1. zircon-type ZrSiO4(100)–RuAl(110) interface: ML-r2SCAN+rVV10 with HSE06 band edges electron Schottky barrier 2.1 eV
2. Rh(001) on WO3(001) (monoclinic tungsten trioxide structure): ML-r2SCAN+rVV10 with HSE06 band edges electron Schottky barrier 0.3 eV
3. Sr-terminated orthorhombic perovskite-type SrZrO3(010)–Sb(0001) interface: ML-r2SCAN+rVV10 with HSE06 band edges electron Schottky barrier 3.3 eV
4. W(110) on Sr2TiO4(001) (K2NiF4 structure): ML-r2SCAN+rVV10 with HSE06 band edges electron Schottky barrier -0.2 eV
5. orthorhombic perovskite-type CaTiO3(001)–Pd(111) interface: ML-r2SCAN+rVV10 with HSE06 band edges electron Schottky barrier 0.7 eV
6. rock salt-type LiF(001)–CuZn(110) interface: ML-r2SCAN+rVV10 with HSE06 band edges electron Schottky barrier 6.3 eV
7. fluorite-type PbF2(111)–Re(0001) interface: ML-r2SCAN+rVV10 with HSE06 band edges electron Schottky barrier 2.3 eV
8. trigonal boria-type B2O3(01−11)–Rh(111) interface: ML-r2SCAN+rVV10 with HSE06 band edges electron Schottky barrier 3.6 eV
9. lithium metasilicate-type Li2SiO3(100)–Ru(0001) interface: ML-r2SCAN+rVV10 with HSE06 band edges electron Schottky barrier 3.3 eV
10. orthorhombic perovskite-type YAlO3(100)–Ir(001) interface: ML-r2SCAN+rVV10 with HSE06 band edges electron Schottky barrier 3.8 eV
11. antifluorite-type Na2O(110)–RuAl(110) interface: ML-r2SCAN+rVV10 with HSE06 band edges electron Schottky barrier 0.5 eV
12. Pt(111) on YAlO3(010) (orthorhombic perovskite structure): ML-r2SCAN+rVV10 with HSE06 band edges electron Schottky barrier 4.6 eV
13. Tl(0001) on HfO2(110) (polar orthorhombic hafnia structure): ML-r2SCAN+rVV10 with HSE06 band edges electron Schottky barrier 2.5 eV
14. Ca-terminated orthorhombic perovskite-type CaZrO3(010)–Tl(0001) interface: ML-r2SCAN+rVV10 with HSE06 band edges electron Schottky barrier 2.2 eV
15. BN(0001) (layered boron nitride type)–Ag(001) interface: ML-r2SCAN+rVV10 with HSE06 band edges electron Schottky barrier 2.7 eV
16. Sr-terminated orthorhombic perovskite-type SrHfO3(101)–Fe(110) interface: ML-r2SCAN+rVV10 with HSE06 band edges electron Schottky barrier 2.0 eV
17. SiC(110) (zinc blende type)–Os(0001) interface: ML-r2SCAN+rVV10 with HSE06 band edges electron Schottky barrier 0.8 eV
18. scheelite-type SrMoO4(112)–Ga(010) interface: ML-r2SCAN+rVV10 with HSE06 band edges electron Schottky barrier 0.9 eV
19. Nb(110) on BaWO4(001) (scheelite structure): ML-r2SCAN+rVV10 with HSE06 band edges electron Schottky barrier 1.5 eV
20. K(110) on LiYF4(112) (scheelite structure): ML-r2SCAN+rVV10 with HSE06 band edges electron Schottky barrier 1.9 eV
21. scheelite-type SrMoO4(001)–TiN(001) interface: ML-r2SCAN+rVV10 with HSE06 band edges electron Schottky barrier 0.4 eV
22. Sb(0001) on KTaO3(110) (cubic perovskite structure): ML-r2SCAN+rVV10 with HSE06 band edges electron Schottky barrier -0.1 eV
23. SiO2(101) (α-cristobalite type)–RuAl(110) interface: ML-r2SCAN+rVV10 with HSE06 band edges electron Schottky barrier 3.7 eV
24. In2O3(11−20) (corundum type)–Bi(0001) interface: ML-r2SCAN+rVV10 with HSE06 band edges electron Schottky barrier -0.4 eV